Rough figures, taken from calculations and perturbed at random

approximate HSE06 run on silicon, substitutional Se on the Si site as a nearest neighbour of Ga at a site normally held by Si finished: fixed-charge binding energy for Ga_Si(-1) + Se_Si(+1) → Ga_Si–Se_Si(0) = 1.17 eV